Rough figures, taken from calculations and perturbed at random.

For the Eb for Fermi level at the host's own trapped hole's level (energy cost of separating the pair) of N on O's site next to Sc on Hf's site in monoclinic HfO2 (P21/c) (remark: N_O–Sc_Hf(+4) has rearranged away from the named sites; the host may rearrange around N_O(+6); N_O(+6) may not be converged; the host may rearrange around Sc_Hf(+1)), approximate HSE06 yields about 1.28 eV.
The approximate r2SCAN+rVV10 with HSE06 band edges number for the valence band offset of the film with respect to the substrate of rhombohedral CaCN2(11-20) on an orthorhombic Ba3P4(010) substrate is -2.19 eV.
[approximate PBE0] The Eb for C_N′ + O_N′ -> (C_N–O_N)′′ (energy cost of separating the pair) for the C-O pair (C_N–O_N) in wurtzite AlN is -0.66 eV.
At the approximate HSE06 level, the Eb for Y_Zr^{×} + H_i^{•} -> (Y_Zr–H_i)^{•} (energy cost of separating the pair) for the Y-H pair (Y_Zr–H_i) in monoclinic O2Zr is about 0.2 eV.
